Estimated by a model fitted to DFT

Within ML-HSE, Cl_O-Fe_i in monoclinic ZrO2 is found to have a binding energy (energy cost of separating the pair) for Fermi level in the middle of the gap of -0.06 eV.
Sc on Cd's site next to interstitial Fe in zinc-blende CdTe (F-43m) was studied in surrogate HSE, where its binding energy (energy cost of separating the pair) for neutral defects equals 0.1 eV.
Sr_Si-Na_i in zircon-type HfSiO4 was studied in ML-predicted HSE, where its binding energy (energy cost of separating the pair) for Sr_Si[2+] + Na_i[+] ⇌ (Sr_Si–Na_i)[3+] equals -0.13 eV.
Within ML-predicted HSE, La on C's site next to interstitial vanadium (V, which isn't a vacancy) in 4H-SiC (P63mc) is found to have a binding energy (energy cost of separating the pair) for La_C[+] + vanadium_i[2+] ⇌ (La_C–vanadium_i)[3+] of 0.96 eV.
Within ML-predicted HSE, Mn_Ga-P_N in GaN is found to have a binding energy (energy cost of separating the pair) for Mn_Ga[0] + P_N[0] ⇌ (Mn_Ga–P_N)[0] of 0.64 eV.
Cl_O-Sb_Zn in ZnO was studied in ML-HSE, where its binding energy (energy cost of separating the pair) for neutral defects equals -0.59 eV.
B_N-Se_N in h-BN was studied in estimated HSE, where its binding energy (energy cost of separating the pair) for B_N[0] + Se_N[+] ⇌ (B_N–Se_N)[+] equals 0.51 eV.
B_Ga-S_O in monoclinic Ga2O3 was studied in ML-HSE (remark: shallow levels aren't counted), where its (2+/0) transition level above the valence band equals 1.75 eV.
Within ML-HSE, Pt_Ge-Sb_Si in zinc-blende SiGe (ordered alloy phase) is found to have a binding energy (energy cost of separating the pair) for Fermi level at the conduction band minimum of 0.97 eV.
Within estimated HSE, Cu_Ge-Mn_Ge in hexagonal GeO2 is found to have a binding energy (energy cost of separating the pair) for Cu_Ge[−] + Mn_Ge[0] ⇌ (Cu_Ge–Mn_Ge)[−] of 1.08 eV.
Within ML-estimated HSE, vacancy-mediated lanthanum diffusion on the zinc sublattice in ZnTe (q=-1) is found to have a migration barrier of 1.65 eV.
Al_In-Na_i in cubic In2O3 was studied in estimated HSE, where its binding energy (energy cost of separating the pair) for Al_In[0] + Na_i[+] ⇌ (Al_In–Na_i)[+] equals 0.22 eV.
Sn_In-Ti_Ga in CuAu-I ordered GaInAs2 (ordered alloy phase) was studied in ML-HSE, where its binding energy (energy cost of separating the pair) for Sn_In[+] + Ti_Ga[+] ⇌ (Sn_In–Ti_Ga)[2+] equals -0.27 eV.
Within ML-predicted HSE, Br on As's site next to Nb on Ga's site in zinc-blende GaAs (F-43m) (remark: shallow levels aren't counted) is found to have a (2+/0) transition level above the valence band of 1 eV.
Diffusion of interstitial hafnium in cubic CaF2 (#225) (fluorite-type, q=+4) was studied in ML-predicted r²SCAN, where its migration barrier equals 2.97 eV.
Within surrogate HSE, Sc_Hf-Te_O in m-HfO2 (remark: shallow levels aren't counted) is found to have a (7+/5+) transition level above the valence band of 0.55 eV.
The complex formed by a substitutional zinc dopant and the vanadium interstitial in Si was studied in ML-estimated HSE (remark: shallow levels aren't counted), where its (+/0) donor level above the valence band equals 0.44 eV.
Diffusion of interstitial chromium in tetragonal SnO2 (#136) (rutile, q=+6) was studied in ML-HSE, where its migration barrier equals 1.07 eV.
Within estimated r²SCAN, Cd migration by the interstitial mechanism in WSe2 (P63/mmc) (bulk 2H, charge 0) is found to have a migration barrier of 1.2 eV.
Ga on Hf's site next to Ge on Hf's site in HfZrO4 (Pc) (an ordered alloy) was studied in estimated HSE (remark: shallow levels aren't counted), where its (−/3−) transition level above the valence band equals 4.34 eV.
Te_O-O_i in hexagonal La2O3 (#164) was studied in ML-predicted HSE, where its binding energy (energy cost of separating the pair) for Te_O[0] + O_i[0] ⇌ (Te_O–O_i)[0] equals 1.27 eV.
Within ML-HSE, S_Ge-Zn_Ge in Ge is found to have a binding energy (energy cost of separating the pair) for Fermi level in the middle of the gap of 1.64 eV.
In on Al's site next to P on Al's site in rhombohedral LaAlO3 (R-3c) was studied in estimated HSE, where its binding energy (energy cost of separating the pair) for In_Al[0] + P_Al[2+] ⇌ (In_Al–P_Al)[2+] equals 0.11 eV.
Within ML-HSE, Ga on Al's site next to Sr on Al's site in wurtzite AlN (P63mc) (remark: shallow levels aren't counted) is found to have a (2+/+) double donor level above the valence band of 0.1 eV.
Within estimated HSE, a Sr substitutional on Ce neighboring a Ge substitutional on Ce in fluorite ceria (remark: shallow levels aren't counted) is found to have a (+/0) donor level above the valence band of 0.61 eV.
As_Si-B_Si in sinoite (Si2N2O) was studied in ML-predicted HSE, where its binding energy (energy cost of separating the pair) for neutral defects equals 4.24 eV.
Cd_Al-Zn_Al in AlAs was studied in ML-estimated HSE (remark: shallow levels aren't counted), where its (0/−) acceptor level below the conduction band equals 2.06 eV.
Within ML-estimated HSE, Li on Be's site next to Si on Be's site in wurtzite BeO (P63mc) is found to have a binding energy (energy cost of separating the pair) for neutral defects of 5.69 eV.
Ge migration by the vacancy mechanism in ZnSe (F-43m) (zinc-blende, on Zn's site, paired with a vacancy of Zn, charge -2) was studied in estimated r²SCAN, where its migration barrier equals 1.6 eV.
Within surrogate HSE, Cl on S's site next to a vacancy of W in 2H-WS2 (P63/mmc) is found to have a binding energy (energy cost of separating the pair) for neutral defects of 2.65 eV.
F_O-Sb_Y in cubic Y2O3 (#206) was studied in estimated HSE, where its binding energy (energy cost of separating the pair) for F_O[−] + Sb_Y[2−] ⇌ (F_O–Sb_Y)[3−] equals 1.08 eV.
C_i-K_i in MgO was studied in ML-HSE (remark: shallow levels aren't counted), where its (5+/3+) transition level above the valence band equals 1.14 eV.